# Machine-learning estimates for real and hypothetical materials (not first-principles results)

Crystal & Space group & Theory & Reflectivity for light of wavelength 650 nm [%] \\
\hline
Ca₂PdZn₃Ge₄ & I4, no. 79 & ML-DFT-r2SCAN & 51.0 \\